Approximate values from a learned model (not simulated directly).

When Al2Ga6Ba [P4/mmm, No. 123] is calculated with ML-r²SCAN, the Re(ε) at 633 nm is -23.8.

When C8H16HgScN12S8 [I-4, No. 82] is calculated with ML-r2SCAN+rVV10, the hole DOS effective mass is 10.8 mₑ.

When NaBH3 [C2/m, No. 12] is calculated with ML-r2SCAN shifted to the HSE06 gap, the Vd is 39.4.

We ran ML-r²SCAN on Ir2Se3 [R-3c] and found that its cohesive energy is 4.68 eV/atom.

When Va_Dy in HfDy2S5 [Pnma, No. 62] (in the growth that favours it most) is calculated with ML-r2SCAN+rVV10 with HSE06 band edges (remark: further charges may be stable), the E_form at the VBM (q = -1) is 2.91 eV.

When La3ZnCr3In2S13 [Cmme] is calculated with ML-r²SCAN, the magnon bandwidth is 39 meV.

We ran ML-r2SCAN+rVV10 on C22H24CuSn4O4 [P-1, No. 2] and found that its transverse sound velocity is 1.70 km/s.

We ran ML-r2SCAN+rVV10 on NaHFCl [Cm, No. 8] and found that its energy separation ΔE to the next valence band is 0.021 eV.

We ran ML-r²SCAN on PtCu [P4/mmm, No. 123] and found that its imaginary part of the interband dielectric function at 1.25 eV is 25.5.

We ran ML-r2SCAN shifted to the HSE06 gap on NpLu2TlO8 [P2/m, No. 10] and found that its Vd is 10.5.

We ran ML-r²SCAN on ZnPd6Pt5 [Cmmm] and found that its resistivity × MFP along the best axis is 7.2 ×10⁻¹⁶ Ω m².

We ran ML-r²SCAN on ZrAsTe [P4/nmm, No. 129] and found that its T_lum (film thickness 10 nm) is 34.1 %.